Estimated by a model fitted to DFT

When InSe (0001) (P63/mmc) on top of Bi2O2Se (112) is calculated with ML-estimated r2SCAN+rVV10, the work of separation per unit area is 0.32 J/m².

When CoPt (100) on top of IrO2 (110) is calculated with ML-estimated r2SCAN+rVV10, the work of separation per unit area is 2.71 J/m².

We ran ML-estimated r2SCAN+rVV10 on Ru2B3 (10-10) on top of MgF2 (110) (remark: this method failed a lab check: work of separation) and found that its work of separation per unit area is 0.78 J/m².

When PdCoO2 (01-15) on top of WC (10-10) is calculated with ML-estimated r2SCAN+rVV10, the work of separation per unit area is 3.17 J/m².

We ran ML-estimated r2SCAN+rVV10 on Ta (100) on top of Pd4S (110) and found that its work of separation per unit area is 5.21 J/m².

When TlAsS2 (001) on top of MgBe2N2 (10-11) is calculated with ML-estimated r2SCAN+rVV10, the work of separation per unit area is 0.49 J/m².

We ran ML-estimated r2SCAN+rVV10 on NiB (010) on top of SrNbO3 (010) and found that its work of separation per unit area is 2.33 J/m².

When Mo3B2 (201) on top of bcc W (110) is calculated with ML-estimated r2SCAN+rVV10, the work of separation per unit area is 5.37 J/m².